Neural-network predictions

Ni5Zn2B2Sb in P4/mbm, Zn migration by the vacancy mechanism, path: the easiest by ML-r2SCAN on a learned potential's paths -> diffusion energy barrier 0.80 eV
OsPTe in P2₁/c, migration of the Te interstitial, path: the easiest by ML-r2SCAN on a learned potential's paths -> diffusion energy barrier 0.90 eV
La4Zn3Ge in Imm2, Zn migration by the interstitial mechanism, path: the easiest by ML-r2SCAN on a learned potential's paths -> diffusion energy barrier 0.36 eV
Cd₂ZrO₄ in I4/mmm, migration of the Cd vacancy, ion charge: 2, path: the easiest by ML-HSE06 on a learned potential's paths -> diffusion energy barrier 0.79 eV
BaZrO₃ in R3m, migration of the Ba vacancy, ion charge: 2, path: the easiest by ML-r2SCAN on a learned potential's paths -> diffusion energy barrier 4.16 eV
C16H17NO in P-1, O migration by the vacancy mechanism, charge: -2, path: the easiest by ML-HSE06 on a learned potential's paths -> diffusion energy barrier 1.29 eV
Ge4C3N in Pm-3m, N migration by the interstitial mechanism, path: the easiest by ML-r2SCAN on a learned potential's paths -> diffusion energy barrier 1.15 eV
Bi₂Se₃ in R-3m, migration of the Bi vacancy, ion charge: 3, path: the easiest by ML-r2SCAN+rVV10 on a learned potential's paths -> diffusion energy barrier 1.29 eV
AgAlO₂ in R-3m, migration of the Ag interstitial, ion charge: 1, path: the easiest by ML-r2SCAN on a learned potential's paths -> diffusion energy barrier 0.13 eV
ScAlCO in P3m1, migration of the O vacancy, ion charge: -2, path: the easiest by ML-HSE06 on a learned potential's paths -> diffusion energy barrier 2.18 eV
InN in Pnnm, migration of the N vacancy, ion charge: -2, path: the easiest by ML-r2SCAN on a learned potential's paths -> diffusion energy barrier 1.67 eV
NdCd3P3 in P63/mmc, Cd migration by the vacancy mechanism, charge: 2, path: the easiest by ML-r2SCAN on a learned potential's paths -> diffusion energy barrier 0.86 eV